| formula | space group | system | theory | remark | result |
|---|---|---|---|---|---|
| Co$_{4}$ScP$_{2}$ | P4$_{2}$/mnm, #136 | - | ML-DFT (r2SCAN) | - | bulk resistivity at room temperature 59 μΩ-cm |
| CuBSe$_{2}$(101) (I-42d) on MgWO$_{4}$(010) (P2/c) | - | - | ML-r2SCAN+rVV10 with HSE06 band edges | - | valence band lineup (film measured from the substrate) 3.30 eV |
| LaTc gate on a-HfO$_{2}$ | - | - | ML-DFT (r2SCAN) | a learned potential made the glass; this method failed a lab check | metal gate effective work function 3.30 eV |
| Al–Si–O–N glass (30.5 at.% Al, 11.3 at.% Si, 37.8 at.% O and 20.4 at.% N) | - | - | an ML model of a learned potential | - | mass density 2.91 g/cc |
| Nb$_{2}$O$_{5}$(111) covered by Al$_{3}$Sc(111) | - | - | ML-r2SCAN+rVV10 with HSE06 band edges | - | φ$_{Bn}$ 0.29 eV |
| Li–P–Sn–O glass (42.9 at.% Li, 7 at.% P, 3.8 at.% Sn and 46.4 at.% O) | - | - | ML-DFT (r2SCAN) | a learned potential made the glass | ε$_{s}$ 8.6 |
| K3PS4 | P3c1 | - | ML-r2SCAN+rVV10 | - | G-modulus 9.5 GPa |
| crystalline Zr3YC4 on amorphous HfSiO4 with 7 O/nm² between them | - | - | ML-DFT (r2SCAN) | a learned potential made the glass; this method failed a lab check | metal gate effective work function 4.09 eV |
| Sb(0001) (R-3m)/TiP$_{2}$S$_{6}$(110) (Fdd2) stack | - | - | ML-r2SCAN+rVV10 with HSE06 band edges | this method failed a lab check | φ$_{Bn}$ 0.36 eV |
| Ni$_{8}$Sc$_{2}$Y$_{3}$Ba$_{3}$P$_{10}$ | P-3m1, #164 | - | ML-DFT (r2SCAN) | - | predicted energy band gap 0.00 eV |
| Li$_{2}$Mo$_{3}$O$_{15}$P$_{2}$ | I4$_{1}$/amd, #141 | - | ML-DFT (r2SCAN) | - | G-modulus 38.1 GPa |
| InSc$_{3}$Se(010) surface | Pnma, #62 | - | ML-r2SCAN+rVV10 | - | surface energy 1.30 J/m2 |
| Zn–In–Ge–O glass (18 at.% Zn, 15.1 at.% In, 8.8 at.% Ge and 58.2 at.% O) | - | - | ML-r2SCAN+rVV10 | a learned potential made the glass | formation energy E$_{f}$ -1.70 eV/atom |
| Y7Co3Ni3Ru | I4mm | - | ML-DFT (r2SCAN) | - | G-modulus 40.3 GPa |
| non-crystalline PtNi (atomic ratio Pt:Ni = 57:43) | - | - | ML-DFT (r2SCAN) | a learned potential made the glass; the modulus is about 15% above a fully relaxed glass's | tensile modulus 123 GPa |
| BaCa2(AsO4)2 | R-3 | - | ML-hybrid DFT (HSE06) | - | optical dielectric constant 3.09 |
| SmO$_{2}$H$_{2}$F | P2$_{1}$/m, #11 | - | ML-r2SCAN+rVV10 | - | average electron effective mass 0.73 m_e |
| ThSc$_{9}$N$_{10}$ | P4/m, #83 | - | ML-DFT (r2SCAN) | - | formation enthalpy -2.07 eV/atom |
| MgS$_{0.25}$Se$_{0.6875}$Te$_{0.0625}$/InSb heterostructure, strained to Cd$_{0.5}$Mg$_{0.5}$Se (110) | - | - | ML-HSE06 + spin-orbit coupling | this method failed a lab check | conduction band lineup (second layer measured from the first layer) -0.45 eV |
| Sr$_{0.5}$Pb$_{0.5}$Zr$_{0.25}$Ti$_{0.75}$O$_{3}$/SrHf$_{x}$Ti$_{1-x}$O$_{3}$ (x = 0.5) heterostructure, strained to K$_{0.5}$Na$_{0.5}$TaO$_{3}$ (001) | - | - | an ML model of a dielectric-dependent hybrid + spin-orbit coupling | this method failed a lab check | conduction band lineup (second layer measured from the first layer) 0.90 eV |
| W$_{2}$SmTlO$_{8}$(001) surface | C2/m, #12 | - | ML-DFT (r2SCAN) | - | surface energy 0.42 J/m2 |
| β-AlIn$_{x}$Ga$_{1-x}$O$_{3}$ (x = 0.25)/β-AlGaO$_{3}$ heterostructure, strained to β-Ga$_{2}$O$_{3}$ (−201) | - | - | an ML model of a dielectric-dependent hybrid + spin-orbit coupling | this method failed a lab check | conduction band lineup (second layer measured from the first layer) 0.18 eV |
| TiN(001) on LaPO4(010) (monazite structure) | - | - | ML-r2SCAN+rVV10 with HSE06 band edges | - | φ$_{Bn}$ 2.21 eV |
| LaLuO$_{3}$(100) (Pnma)/InN(10-10) (P6$_{3}$mc) junction | - | - | ML-r2SCAN+rVV10 | this method failed a lab check | work of separation W$_{sep}$ 1.59 J/m2 |
| Al–Sr–O glass (24.2 at.% Al, 19.8 at.% Sr and 56 at.% O) | - | - | ML-r2SCAN with HSE06's shift | a learned potential made the glass; this method failed a lab check | predicted Tauc gap 4.98 eV |
| BiVNb$_{2}$(112) surface | P4$_{2}$/mmc, #131 | - | ML-DFT (r2SCAN) | - | vacuum work function 3.85 eV |
| Pd2WO6 | Pca21 | C on O's site, in the growth that favours it most | ML-r2SCAN with HSE06 band edges | further charges may be stable | energy of defect formation with the Fermi level at the gap centre 6.19 eV |
| SrGa$_{4}$(112) (I4/mmm)/SiB$_{3}$(110) (Imma) stack, lattice match 2 | - | - | ML-r2SCAN+rVV10 with HSE06 band edges | this method failed a lab check | φ$_{Bn}$ 0.96 eV |
| amorphous V58Si23Ti19 oxynitride with 40% N | - | - | ML-DFT (r2SCAN) | a learned potential made the glass | energy of formation -1.94 eV/atom |
| SnLaPb$_{2}$TlSe$_{4}$S | P6$_{3}$mc, #186 | Ag on the Tl site (Ag$_{\mathrm{Tl}}$), Δμ at the growth limit of lowest defect ΔH$_{f}$ | ML-r2SCAN with HSE06 band edges | further charges may be stable | energy of defect formation with the Fermi level at the gap centre 0.39 eV |
| single-layer Sb$_{2}$Te$_{3}$/PdTe$_{2}$ interface | - | - | ML-r2SCAN+rVV10 with HSE06 band edges | this method failed a lab check | φ$_{Bn}$ 0.10 eV |
| Al–Hf–Y–O–N glass (18.3 at.% Al, 14.6 at.% Hf, 7.7 at.% Y, 41.6 at.% O and 17.8 at.% N) | - | - | ML-r2SCAN with HSE06's shift | a learned potential made the glass; this method failed a lab check | predicted Tauc gap 4.03 eV |